Surrogate-model predictions

Task: estimate the ML-predicted r2SCAN+rVV10 result for rhombohedral RbLaSe₂(101̄4) grown on monoclinic LuNbO₄(110).
Answer: W_sep 0.83 J/m²

Q: What does ML-predicted r2SCAN+rVV10 give for tetragonal AlInP₂(112) [zincblende (110)] grown on cubic KMgF₃(100)?
A: The W_sep is 0.61 J/m².

Task: estimate the ML-predicted r2SCAN+rVV10 result for tetragonal Hf₃Te₂(001) grown on orthorhombic SrCO₃(101) (remark: this method failed a lab check: work of separation).
Answer: W_sep 0.29 J/m²

Task: estimate the ML-predicted r2SCAN+rVV10 result for cubic Ir₃Ge₇(110) grown on α-W(110).
Answer: W_sep 3.89 J/m²

Task: estimate the ML-predicted r2SCAN+rVV10 result for face-centered cubic Pt(100) grown on orthorhombic BiTi₈O₇(010).
Answer: W_sep 3.83 J/m²

Task: estimate the ML-predicted r2SCAN+rVV10 result for tetragonal NbTe₄(111) grown on monoclinic Nb₂Se(100).
Answer: W_sep 1.25 J/m²

Task: estimate the ML-predicted r2SCAN+rVV10 result for P21/m TaSe3(10-1) on Pm-3m TiRu(100).
Answer: W_sep 2.85 J/m²

Q: What does ML-predicted r2SCAN+rVV10 give for tetragonal Nb₃Si(100) grown on tetragonal BiOF(001) (remark: this method failed a lab check: work of separation)?
A: The W_sep is 1.36 J/m².

Q: What does ML-predicted r2SCAN+rVV10 give for monoclinic NbAs₂(201̄) grown on cubic OsSi(110) (remark: this method failed a lab check: work of separation)?
A: The W_sep is 2.53 J/m².

Task: estimate the ML-predicted r2SCAN+rVV10 result for orthorhombic PtSi(100) grown on hexagonal Ti₃Se₄(112̄0).
Answer: W_sep 1.2 J/m²

Task: estimate the ML-predicted r2SCAN+rVV10 result for orthorhombic CaTi₂O₄(001) grown on orthorhombic Nb₂B₃(111).
Answer: W_sep 2.07 J/m²

Task: estimate the ML-predicted r2SCAN+rVV10 result for I41/amd Sn(101) on Fm-3m Co2FeGa(111).
Answer: W_sep 3.2 J/m²

Q: What does ML-predicted r2SCAN+rVV10 give for face-centered cubic Ni(111) grown on anti-ThCr2Si2-type Gd₂BiO₂(001)?
A: The W_sep is 3.04 J/m².

Q: What does ML-predicted r2SCAN+rVV10 give for P4/mbm Nb3B2(111) on Pm-3m ScAl3(110)?
A: The W_sep is 3.52 J/m².

Task: estimate the ML-predicted r2SCAN+rVV10 result for body-centered cubic Nb(110) grown on cubic YIr₂(100).
Answer: W_sep 4.33 J/m²

Task: estimate the ML-predicted r2SCAN+rVV10 result for Pm-3n Nb3Pt(100) on P63mc AlN(11-20) (remark: this method failed a lab check: work of separation).
Answer: W_sep 3.15 J/m²

Task: estimate the ML-predicted r2SCAN+rVV10 result for a CuPd(110)/Ti-terminated CaTiO₃(010) stack (remark: this method failed a lab check: a work of adhesion's change between two substrates).
Answer: W_sep 1.27 J/m²

Q: What does ML-predicted r2SCAN+rVV10 give for an Au(111)/rutile-type GeO₂(110) stack (remark: this method failed a lab check: a work of adhesion's change between two substrates)?
A: The W_sep is 0.64 J/m².

Q: What does ML-predicted r2SCAN+rVV10 give for I-42d ZnGeAs2(101) on Pm-3m BaZrO3(110)?
A: The W_sep is 0.8 J/m².

Task: estimate the ML-predicted r2SCAN+rVV10 result for cubic Xe(110) grown on tetragonal AgInSe₂(101).
Answer: W_sep 0.18 J/m²

Q: What does ML-predicted r2SCAN+rVV10 give for Fm-3m TbAs(100) on Pnnm NiSb2(101)?
A: The W_sep is 0.89 J/m².

Task: estimate the ML-predicted r2SCAN+rVV10 result for Pmmn Cu3Sn(001) on I4/mcm Fe2B(101).
Answer: W_sep 2.61 J/m²

Task: estimate the ML-predicted r2SCAN+rVV10 result for P4/mbm Nb3B2(100) on P-3m1 Ta2C(10-10).
Answer: W_sep 5.51 J/m²

Q: What does ML-predicted r2SCAN+rVV10 give for Pnnm Pd2B(110) on R-3 CaPdF6(01-12) (remark: this method failed a lab check: work of separation)?
A: The W_sep is 1.12 J/m².

Task: estimate the ML-predicted r2SCAN+rVV10 result for hexagonal LaGa₂(0001) grown on hexagonal Hf₃Al₃C₅(0001).
Answer: W_sep 2.34 J/m²

Task: estimate the ML-predicted r2SCAN+rVV10 result for cubic RuTe₂(100) grown on cubic NaBr(100).
Answer: W_sep 0.23 J/m²

Task: estimate the ML-predicted r2SCAN+rVV10 result for Pnma SrZrO3(010) on Fm-3m Rb2O(111).
Answer: W_sep 1.32 J/m²

Q: What does ML-predicted r2SCAN+rVV10 give for P4/mcc NbTe4(111) on R-3c GaF3(0001) (remark: this method failed a lab check: work of separation)?
A: The W_sep is 0.73 J/m².

Task: estimate the ML-predicted r2SCAN+rVV10 result for P-6m2 NbN(10-10) on I4/mmm SrGa4(101).
Answer: W_sep 1.32 J/m²

Task: estimate the ML-predicted r2SCAN+rVV10 result for hexagonal VB₂(101̄2) grown on rhombohedral KPrS₂(101̄4) (remark: this method failed a lab check: work of separation).
Answer: W_sep 1.45 J/m²

Task: estimate the ML-predicted r2SCAN+rVV10 result for Fd-3m LuIr2(111) on R-3m Pt2Te3(0001).
Answer: W_sep 1.96 J/m²

Q: What does ML-predicted r2SCAN+rVV10 give for MAX-phase V₂GaC(0001) grown on D019 Ti₃Al(0001)?
A: The W_sep is 5.27 J/m².